Machine-learning estimates, not calculations

surrogate HSE06 gives one Sc atom in place of a host Hf atom with P occupying one Hf site as its nearest neighbour in monoclinic HfO2 (P21/c) (remark: shallow levels aren't counted) a -2/-4 level below the conduction band minimum of 0.42 eV.
ML-predicted HSE06 predicts that the C_N-Zn_Al pair in wurtzite AlN has a binding energy in the neutral charge state of 1.06 eV.